Surrogate-model predictions

Formula & Method & Remark & Ideal work of separation [J/m^2] \\
\hline
W(100) [Im-3m]/AlSb(100) [F-43m] interface & ML-estimated r²SCAN+rVV10 & this method failed a lab check: work of separation & 3.4 \\
HfMo2(100) [Fd-3m]/Zr3Si(100) [P42/n] interface & ML-estimated r²SCAN+rVV10 & - & 4.5 \\
TiSb2(101) [I4/mcm]/MnPd(110) [P4/mmm] interface & ML-estimated r²SCAN+rVV10 & - & 2.5 \\
BaPd(010) [Cmcm]/ScGe(111) [Cmcm] interface & ML-estimated r²SCAN+rVV10 & - & 1 \\
CeO2(111) [Fm-3m]/BeS(110) [F-43m] interface & ML-estimated r²SCAN+rVV10 & - & 1.2 \\
NbIr(101) [P4/mmm]/KNdS2(10-14) [R-3m] interface & ML-estimated r²SCAN+rVV10 & this method failed a lab check: work of separation & 1.3 \\
MoN(10-10) [P63mc]/Sr2Nb5O9(001) [P4/mmm] interface & ML-estimated r²SCAN+rVV10 & - & 2 \\
Te2O5(001) [P21]/CuGaTe2(110) [I-42d] interface & ML-estimated r²SCAN+rVV10 & - & 0.5 \\